Within ML-DFT-r2SCAN, the LaRh$_2$/BAs(001) interface is found to have an interfacial energy per unit area (γ$_{int}$) of -0.03 J/m^2.
Within ML-DFT-r2SCAN, the IrGa/β-Ga$_2$O$_3$(001) interface is found to have an interfacial energy per unit area (γ$_{int}$) of 1.05 J/m^2.
Within ML-DFT-r2SCAN, the Hf$_5$Ge$_3$/InAlP$_2$(001) interface is found to have an interfacial energy per unit area (γ$_{int}$) of 0.04 J/m^2.
Within ML-DFT-r2SCAN, Nb3Os on InAlP2(110) is found to have an interfacial energy per unit area (γ$_{int}$) of 0.58 J/m^2.
Within ML-DFT-r2SCAN, the Ni/AlGaN$_2$(000$\bar{1}$) interface is found to have an interfacial energy per unit area (γ$_{int}$) of 2.13 J/m^2.
Within ML-DFT-r2SCAN, NiZn on diamond(111) is found to have an interfacial energy per unit area (γ$_{int}$) of 3.54 J/m^2.
the Ni$_5$Ga$_3$/AlN(0001) interface was studied in ML-DFT-r2SCAN, where its interfacial energy per unit area (γ$_{int}$) equals 2.14 J/m^2.
the Re$_3$B/ZnO(0001) interface was studied in ML-DFT-r2SCAN, where its interfacial energy per unit area (γ$_{int}$) equals 2.25 J/m^2.